README: all listed values are machine-learned estimates of what the stated method would give and should not be cited as calculations or measurements. Some random noise has been added.

Applied to Ru(0001) on tetragonal zirconia-structured HfO2(001) with an amount of Si equivalent to 0.17 ML where the two meet (remark: not checked against measurements), ML-estimated DFT-r2SCAN gives the relaxed work of adhesion as 0.7 J m-2.
The ML-estimated r2SCAN+rVV10 number for the work of adhesion (energy per area to part the interface into relaxed surfaces, leaving the impurity where the energy is lower) of Au(111) bonded to NbSi2(11-21) with 4.3 H atoms per square nanometre in between (remark: this method has passed no lab check, and failed one on pairs that react) is 2.3 J m-2.
In the case of an interface between Y (hcp) and Si(001) containing an interstitial Al atom (remark: an idealized interface), the minimum segregation energy (interface minus semiconductor interior, at the most favourable site) from ML-estimated DFT-r2SCAN is -2.02 eV.
In the case of a La–Ni defect pair (La_Ga–Ni_i) in GaSb, the binding energy (positive if they attract) (between neutral defects) from ML-estimated DFT-HSE06 is about 1.1 eV.
We report the ML-estimated DFT-HSE06 E_b (neutral pair from neutral constituents, > 0 is attractive) for vanadium at an interstitial site complexed with Si-site F in zincblende SiGe (chemically ordered alloy) as 1.9 eV.
In ML-estimated r2SCAN+rVV10, the interfacial work of separation associated with SrF2(111) covered first with F at 0.39 monolayer coverage and then with Cr(110) (remark: this method failed a lab check: a work of adhesion's change between two substrates) is 0.6 J m-2.
Method: ML-estimated DFT-HSE06; property: binding energy (positive if they attract) (between neutral defects); structure: a complex of a hafnium-site vacancy and nickel in an interstitial position in hafnon (hafnium silicate); value: about 10.8 eV.
Within the ML-estimated DFT-HSE06 approximation, the pair binding energy for neutral defects (positive means attraction) for As at the Cu position next to the H interstitial in cubic Cu₂O (cuprous oxide) (No. 224) takes the value 2.3 eV.
Based on ML-estimated DFT-HSE06, the pair stabilization energy (energy saved by combining two neutral defects into a neutral complex) for H substituting for Se directly beside one Bi atom in place of a host Se atom in 1L-WSe2 is estimated at 0.7 eV.
We report the ML-estimated DFT-r2SCAN best-site segregation energy (interface minus semiconductor interior) for the C_i defect placed at the Pt3Pb-on-Si(001) interface (remark: an idealized interface) as -1.5 eV.
ML-estimated DFT-HSE06 | Sb on C's site next to Sn on Si's site in 4H-SiC (P63mc) | complex binding energy for neutral defects (isolated defects minus complex) | 0.1 eV
If ML-estimated DFT-r2SCAN is used for an interstitial N atom at the ZrC/SiGe(001) interface (remark: an idealized interface), the resulting segregation energy (dopant energy at the best interface site minus that inside the semiconductor) is -1.65 eV.
We report the ML-estimated DFT-HSE06 binding energy of the complex for neutral pair from neutral constituents (positive = bound) for the Zr–S complex (Zr(Cu)–S(i)) in cuprite (cuprous oxide) as about 3.2 eV.
Within ML-estimated DFT-r2SCAN, the relaxed separation work for Co(0001) bonded to YOF(0001) with an amount of Cl equivalent to 0.14 ML in between (remark: not checked against measurements) comes to about 0.02 J m-2.
For a system consisting of VB(111) coated with Co(0001), with S at a dose of 2.9e14 cm^-2 at the boundary (remark: this method has passed no lab check, and failed one on pairs that react), the ML-estimated r2SCAN+rVV10 relaxed adhesion energy (work per area to split the interface, minimized over which surface keeps the impurity) is 3.9 J m-2.
Method: ML-estimated DFT-HSE06; property: binding energy for neutral pair from neutral constituents (positive if bound); structure: As on O's site next to H on O's site in hexagonal La2O3 (P-3m1); value: 0.7 eV.
When the Sb(0001)/Ti-ended Ti2SnC(0001) boundary decorated with 5.8 atoms/nm² of F (remark: this method has passed no lab check, and failed one on pairs that react) is treated with ML-estimated r2SCAN+rVV10, the work of adhesion (energy per area to part the interface into relaxed surfaces, leaving the impurity where the energy is lower) is 1.22 J m-2.
